Estimates, from a fitted model

Columns: ML-estimated work function [eV]; ML-estimated shear modulus [GPa]
BiVS4 = 4.98 19.2
ordered Sr1.25Ca0.75Ge (space group Pm, no. 6) = 2.73 20.7
Si0.86Sn0.14O2 = 5.74 44.3
Mo0.95W0.05 = 4.48 131
CH6NSiBr3 = 4.80 4.94
CuFNiSe = 5.17 29.7
C0.99B0.01 = 5.01 494
La0.7Sr0.3B6 = 2.51 135
Dy0.4Tb0.6 = 3.01 22.0
GeO (space group P4/nmm, no. 129) = 5.51 35.3
NiNCS = 5.25 23.9
ZrSn = 4.05 51
HfZrSN (space group R3m) = 3.56 114
Fe0.17GeSe1.99S0.01 = 5.06 15.0
La2Ni0.98In0.02O4.13 = 3.58 65
Sr(FeO3)4 = 5.98 29.7